* MoSi₂(101) on top of Sr₃Ti₂O₇(001): ML-r2SCAN+rVV10 with HSE06 band edges (remark: this method failed a lab check) n-type SBH 0.27 eV
* Tb₃CF₅ (space group P1̄): ML-HSE06 (remark: 4f levels left out) estimated E_gap 2.20 eV
* TiIn2Si (space group P42/mmc), (112) surface: ML-RPBE E_ads(H) from RPBE -0.15 eV
* TiAl(101)–GaN(112̄0) interface: ML-r2SCAN+rVV10 (remark: this method failed a lab check) work of separation 2.72 J m-2
* YNiTi (space group Imma): ML-r²SCAN estimated E_gap 0.00 eV
* RbBS₂ (space group P2₁/c), (100) facet: ML-r²SCAN surface energy σ 0.14 J m-2
* Np₄ICl₃F₁₂ (space group R3̄m): ML-r2SCAN+rVV10 electron effective mass m* 26.0 m0
* BaTm₂WSeO₇F₄ (space group P1̄): ML-r²SCAN static k value 11.6
* Mo₂₆Sb (space group R3̄m): ML-r²SCAN estimated E_gap 0.00 eV
* Fr2CsPuI6 (space group Fm-3m): ML-r2SCAN+U formation enthalpy -1.65 eV/atom
* KAg₇Rh₈S₁₆ (space group Cm): ML-r²SCAN shear modulus 26.1 GPa
* GaAsSe4 (space group P222): ML-r2SCAN+rVV10 mh* 1.36 m0